Machine-learning estimates, not calculations

With surrogate HSE06, we obtain for a Cr atom at an interstitial site beside substitutional N on the O sublattice in HfZrO4 [Pc] (an ordered alloy) a binding energy (attraction positive) for N_O(-1) + Cr_i(-1) → N_O–Cr_i(-2) of 0.09 eV.
With ML-estimated HSE06, we obtain for a Re_In substitution next to a Sn_In substitution in bixbyite In2O3 a binding energy (positive if they attract) (Re_In(+4) + Sn_In(+1) → Re_In–Sn_In(+5)) of -1.37 eV.
Calculations on the first-neighbour pair formed by one As atom in place of a host Hf atom and one La atom in place of a host Hf atom in m-HfO2 with surrogate HSE06 yield a binding energy of the pair in charge state +2 of 0.68 eV.
Calculations on As on Zn's site next to P on O's site in InGaZnO4 [P2/m] (an ordered alloy) with ML-HSE06 yield a binding energy (attraction positive) for As_Zn(+1) + P_O(-1) → As_Zn–P_O(0) of 1.05 eV.
Calculations on the N_Ge-Li_i complex in diamond-cubic Ge [Fd-3m] with ML-HSE06 yield a binding energy of the complex formed via N_Ge(-1) + Li_i(+1) → N_Ge–Li_i(0) of 0.98 eV.
With estimated HSE06, we obtain for interstitial C and Ca on the Ti sublattice on neighbouring sites in tetragonal SrTiO3 a binding energy for Ca_Ti(-2) + C_i(+4) → Ca_Ti–C_i(+2) of 0.75 eV.
Calculations on the nearest-neighbour configuration of interstitial Ni and the Co_i defect in θ-Al2O3 with estimated HSE06 yield a binding energy with the Fermi level at the conduction band's bottom of 0.73 eV.
Calculations on Sc on the Mo sublattice directly beside the F interstitial in 2H-MoS2 with surrogate HSE06 yield a binding energy (positive if they attract) (Sc_Mo(-1) + F_i(-1) + h⁺ → Sc_Mo–F_i(-1)) of 0.41 eV.